Approximate values from a learned model for materials that may not exist (not simulated directly)

We ran ML-DFT (r2SCAN) on the Co_B + B_Co antisite pair in Fe2Co2B (#6) (charge: 0) and found that its energy cost of swapping two nearby atoms is 0.8 eV.

When the Ga_Br + Br_Ga antisite pair in SrBrGa (#62) (charge: 0) is calculated with ML-DFT (r2SCAN), the energy cost of swapping two nearby atoms is 1.6 eV.

When the Sc_Ga + Ga_Sc antisite pair in Sc3Ga5 (#63) (charge: 0) is calculated with ML-DFT (r2SCAN), the energy cost of swapping two nearby atoms is 2.1 eV.

We ran ML-DFT (r2SCAN) on the As_Cr + Cr_As antisite pair in Cr8As7P (#216) (charge: 0) and found that its energy cost of swapping two nearby atoms is 3.4 eV.

We ran ML-DFT (r2SCAN) on the Pd_Ni + Ni_Pd antisite pair in ScPdNiGa (#216) (charge: 0) and found that its energy cost of swapping two nearby atoms is 0.0 eV.

When B and Si on each other's sites in Be5SiB2 (I4/mcm) (charge: 0) is calculated with ML-DFT (r2SCAN), the energy cost of swapping two nearby atoms is 0.9 eV.

We ran ML-DFT (r2SCAN) on the Au_Cr + Cr_Au antisite pair in CrAu4 (#87) (charge: 0) and found that its energy cost of swapping two nearby atoms is 0.3 eV.

We ran ML-r2SCAN+rVV10 on the Te_Mg + Mg_Te antisite pair in La3MgTe5 (#2) (charge: 0) and found that its energy cost of swapping two nearby atoms is 3.0 eV.